{"formula": "Pd(001) deposited on MnP-structured PtSi(210)", "xc": "ML-r2SCAN+rVV10", "remark": "this method failed a lab check", "interfacial work of separation [J/m^2]": 3.68}
{"formula": "Mg8Ge2Te7Se3(0001)", "sg": "#174", "xc": "ML-r2SCAN+rVV10", "γ_surf [J/m^2]": 0.39}
{"formula": "Bi8I2Br3Cl3O8", "sg": "#129", "xc": "ML-HSE06", "predicted energy gap [eV]": 2.28}
{"formula": "amorphous Fe58Hf24Al18 oxide", "xc": "ML-r2SCAN with HSE06's shift", "remark": "a learned potential made the glass; this method failed a lab check", "predicted Tauc-plot optical bandgap [eV]": 4.12}
{"formula": "Th4InS3(1 1 0)", "sg": "#221", "xc": "ML-r2SCAN+rVV10", "work function [eV]": 2.85}
{"formula": "Sb2Te2O(10-17)", "sg": "#166", "case": "from the bulk band edges", "xc": "ML-r2SCAN+rVV10", "IP [eV]": 4.56}
{"formula": "cubic diamond (C)", "case": "Ga_C", "xc": "ML-HSE06", "remark": "further charges may be stable", "(0/−1) thermodynamic transition level above the valence band edge [eV]": 1.24}
{"formula": "Tl3Er7In6O24", "sg": "R-3", "xc": "ML-HSE06", "optical permittivity ε_opt": 4.21}
{"formula": "InVO4(010)/SrNiF6(11-20) stack", "xc": "ML-r2SCAN+rVV10", "remark": "this method failed a lab check", "interfacial work of separation [J/m^2]": 0.77}
{"formula": "amorphous S75Y25 oxynitride with 37% N", "xc": "ML-HSE06", "remark": "a learned potential made the glass", "predicted band gap including tail states [eV]": 4.12}
{"formula": "PtGe2 on β-Ga2O3(-201)", "xc": "ML-r2SCAN", "interface energy per unit area [J/m^2]": 1.23}
{"formula": "NbGeSn", "sg": "P4/nmm", "xc": "ML-r2SCAN", "formation energy from the elements [eV/atom]": -0.21}